ML-r²SCAN+rVV10 predicts that orthorhombic CuSe2 (010) on an orthorhombic Ta3S2 (010) substrate (remark: this method failed a lab check) has a work of separation of 0.3 J m-2.
ML-r²SCAN+rVV10 predicts that orthorhombic MoO3 (100) on a monoclinic As2S3 (010) substrate (remark: this method failed a lab check) has a work of separation of 0.2 J m-2.
ML-r²SCAN+rVV10 predicts that orthorhombic InSbS3 (001) on a trigonal TiO2 (0001) substrate (remark: this method failed a lab check) has a work of separation of 0.2 J m-2.
ML-r²SCAN+rVV10 gives tetragonal GeO2 (110) on a tetragonal MgF2 (101) substrate (remark: this method failed a lab check) a work of separation of 1.3 J m-2.
ML-r²SCAN+rVV10 gives face-centered cubic Al (110) on a cubic RuAl (100) substrate (remark: this method failed a lab check) a work of separation of 6.0 J m-2.
ML-r²SCAN+rVV10 predicts that antifluorite Ir2P (100) on an orthorhombic LaBO3 (101) substrate (remark: this method failed a lab check) has a work of separation of 1.3 J m-2.
ML-r²SCAN+rVV10 predicts that rhombohedral InSe (0001) on a cubic Rb2Te (111) substrate (remark: this method failed a lab check) has a work of separation of 0.2 J m-2.
ML-r²SCAN+rVV10 gives cubic Mo3Ge (100) on a cubic CoSi2 (111) substrate, lattice match 2 (remark: this method failed a lab check) a work of separation of 3.7 J m-2.
ML-r²SCAN+rVV10 gives P63/mcm Ti5Si3(10-10) on Fm-3m K2S(110) (remark: this method failed a lab check) a work of separation of 1.3 J m-2.
ML-r²SCAN+rVV10 predicts that zircon-type NbBO4 (110) on a cubic HfO2 (110) substrate (remark: this method failed a lab check) has a work of separation of 1.4 J m-2.
ML-r²SCAN+rVV10 predicts that I4/mmm NbGa3(001) on Pnma Cd2GeAs4(001) (remark: this method failed a lab check) has a work of separation of 1.4 J m-2.
ML-r²SCAN+rVV10 predicts that hexagonal Mg (10-11) on a rhombohedral Ca2AsI (0001) substrate (remark: this method failed a lab check) has a work of separation of 0.2 J m-2.
ML-r²SCAN+rVV10 gives cubic Li2Se (111) on a Ca4Ta2O9 (0001) [P6_3/m] substrate (remark: this method failed a lab check) a work of separation of 1.1 J m-2.
ML-r²SCAN+rVV10 gives orthorhombic Fe3C (010) on a trigonal Ag2BaS2 (0001) substrate (remark: this method failed a lab check) a work of separation of 2.0 J m-2.
ML-r²SCAN+rVV10 gives hexagonal MoS2 (0001) on an orthorhombic Mo2C (010) substrate (remark: this method failed a lab check) a work of separation of 1.4 J m-2.
ML-r²SCAN+rVV10 gives CrSi2-type TaGe2 (10-11) on a monoclinic Pb2O3 (10-1) substrate (remark: this method failed a lab check) a work of separation of 2.4 J m-2.
ML-r²SCAN+rVV10 predicts that I-43d Y2C3(100) on Pnnm Pd2B(110) (remark: this method failed a lab check) has a work of separation of 2.5 J m-2.
ML-r²SCAN+rVV10 predicts that Fm-3m LaS(100) on I4/mmm Bi2O2Se(103) (remark: this method failed a lab check) has a work of separation of 1.5 J m-2.
ML-r²SCAN+rVV10 predicts that orthorhombic NiSi (011) on a hexagonal WS2 (0001) substrate (remark: this method failed a lab check) has a work of separation of 0.5 J m-2.
ML-r²SCAN+rVV10 gives Cmce Ga(111) on P63/mmc Hf2S(0001), fit 3 (remark: this method failed a lab check) a work of separation of 3.4 J m-2.
ML-r²SCAN+rVV10 predicts that I-42d CdGeAs2(110) on Pmn21 Cu3PSe4(010) (remark: this method failed a lab check) has a work of separation of 0.6 J m-2.
ML-r²SCAN+rVV10 predicts that face-centered cubic Pt (100) on a tetragonal Cu2HgSiTe4 (001) substrate (remark: this method failed a lab check) has a work of separation of 2.3 J m-2.
ML-r²SCAN+rVV10 predicts that tetragonal FePd (100) on a cubic BeSe (110) substrate (remark: this method failed a lab check) has a work of separation of 1.3 J m-2.
ML-r²SCAN+rVV10 predicts that tetragonal Cu2ZnSnSe4 (100) on a chalcopyrite MgGeAs2 (110) substrate (remark: this method failed a lab check) has a work of separation of 0.9 J m-2.
ML-r²SCAN+rVV10 gives α-CaF2 (110) on a stannite-type Ag2ZnSnS4 (103) substrate (remark: this method failed a lab check) a work of separation of 0.5 J m-2.
ML-r²SCAN+rVV10 predicts that D8m W5Si3 (100) on a tetragonal MnF2 (100) substrate (remark: this method failed a lab check) has a work of separation of 1.1 J m-2.
ML-r²SCAN+rVV10 gives orthorhombic Sr2Ta2O7 (010) on a B1 NdTe (100) substrate (remark: this method failed a lab check) a work of separation of 0.9 J m-2.
ML-r²SCAN+rVV10 predicts that tetragonal CuAl2 (211) on an orthorhombic WTe2 (001) substrate (remark: this method failed a lab check) has a work of separation of 0.6 J m-2.
ML-r²SCAN+rVV10 predicts that B35 CoSn (10-10) on a rhombohedral Ga7Te10 (01-12) substrate (remark: this method failed a lab check) has a work of separation of 1.5 J m-2.
ML-r²SCAN+rVV10 predicts that cubic NaCl (100) on a body-centered cubic W (100) substrate (remark: this method failed a lab check) has a work of separation of 0.8 J m-2.
ML-r²SCAN+rVV10 gives hexagonal Sr (0001) on a m-LaVO4 (010) substrate (remark: this method failed a lab check) a work of separation of 1.2 J m-2.
ML-r²SCAN+rVV10 gives hexagonal Be (0001) on a cubic SrTiO3 (100) substrate (remark: this method failed a lab check) a work of separation of 1.2 J m-2.